{"formula": "monolayer ZrS3 on Nb2CS2", "xc": "ML-r²SCAN+rVV10 with HSE06 band edges", "remark": "this method failed a lab check", "electron barrier [eV]": 1.0}
{"formula": "monolayer α-In₂Se₃ (tetrahedral In down)/NbSe₂", "xc": "ML-r²SCAN+rVV10 with HSE06 band edges", "remark": "this method failed a lab check", "electron barrier [eV]": 1.3}
{"formula": "monolayer ZrNCl/Cd (101̄0)", "xc": "ML-r²SCAN+rVV10 with HSE06 band edges", "remark": "this method failed a lab check", "electron barrier [eV]": 0.2}
{"formula": "monolayer WS2 on Nb2CS2", "xc": "ML-r²SCAN+rVV10 with HSE06 band edges", "remark": "this method failed a lab check", "electron barrier [eV]": 1.8}
{"formula": "monolayer PbI₂/Ta (110)", "xc": "ML-r²SCAN+rVV10 with HSE06 band edges", "remark": "this method failed a lab check", "electron barrier [eV]": 1.1}
{"formula": "monolayer h-BN/Mo (111)", "xc": "ML-r²SCAN+rVV10 with HSE06 band edges", "remark": "this method failed a lab check", "electron barrier [eV]": 1.9}
{"formula": "monolayer WSSe (S side down) on AuAl2(111)", "xc": "ML-r²SCAN+rVV10 with HSE06 band edges", "remark": "this method failed a lab check", "electron barrier [eV]": 0.4}
{"formula": "monolayer PtTe₂/Pd (100)", "xc": "ML-r²SCAN+rVV10 with HSE06 band edges", "remark": "this method failed a lab check", "electron barrier [eV]": 1.0}
{"formula": "monolayer MoSe₂/AuAl₂ (111)", "xc": "ML-r²SCAN+rVV10 with HSE06 band edges", "remark": "this method failed a lab check", "electron barrier [eV]": 0.6}
{"formula": "monolayer phosphorene/NbC (100)", "xc": "ML-r²SCAN+rVV10 with HSE06 band edges", "remark": "this method failed a lab check", "electron barrier [eV]": 0.2}
{"formula": "monolayer BiOCl/Ni (100)", "xc": "ML-r²SCAN+rVV10 with HSE06 band edges", "remark": "this method failed a lab check", "electron barrier [eV]": -0.3}
{"formula": "monolayer InSe on Td-MoTe2", "xc": "ML-r²SCAN+rVV10 with HSE06 band edges", "remark": "this method failed a lab check", "electron barrier [eV]": 0.7}